Properties predicted by machine learning.

When Mn2Al(PO4)3 (C2/c) is calculated with ML-r2SCAN+U shifted to the HSE06 gap, the predicted offset of the absorption onset above the band gap is 0.11 eV.
We ran ML-r2SCAN+rVV10 shifted to the HSE06 gap on K2Rb6PmPr3F20 (P-1) (remark: 4f levels left out) and found that its predicted offset of the absorption onset above the band gap is 0.20 eV.
We ran ML-r2SCAN+rVV10 shifted to the HSE06 gap on Y2Sb6Te3P8Se6 (Pca21, #29) and found that its predicted offset of the absorption onset above the band gap is 0.41 eV.
When LiAcIrO5 (C2/c) is calculated with ML-r2SCAN shifted to the HSE06 gap, the predicted offset of the absorption onset above the band gap is 0.15 eV.
When C4H5O2N3 (P21, #4) is calculated with ML-r2SCAN+rVV10 shifted to the HSE06 gap, the predicted offset of the absorption onset above the band gap is 0.09 eV.
When C20H18Os4Br4O2 (P-1, #2) is calculated with ML-r2SCAN+rVV10 shifted to the HSE06 gap, the predicted offset of the absorption onset above the band gap is 0.07 eV.
We ran ML-r2SCAN shifted to the HSE06 gap on Li2ZnSiSe4 (I-4) and found that its predicted offset of the absorption onset above the band gap is 0.19 eV.
We ran ML-r2SCAN shifted to the HSE06 gap+SOC on K2SrBiH (P4/mmm, #123) and found that its predicted offset of the absorption onset above the band gap is 0.21 eV.
When BaMnAlCoF9 (Pm) is calculated with ML-r2SCAN+U shifted to the HSE06 gap, the predicted offset of the absorption onset above the band gap is 0.58 eV.
We ran ML-r2SCAN+U shifted to the HSE06 gap on Mg14VCrO16 (Pmmm) and found that its predicted offset of the absorption onset above the band gap is 0.46 eV.
We ran ML-r2SCAN+U shifted to the HSE06 gap on CsScMnO3 (Cmcm) and found that its predicted offset of the absorption onset above the band gap is 0.33 eV.
When C3H4N3OKS3 (P-1, #2) is calculated with ML-r2SCAN+rVV10 shifted to the HSE06 gap, the predicted offset of the absorption onset above the band gap is 0.09 eV.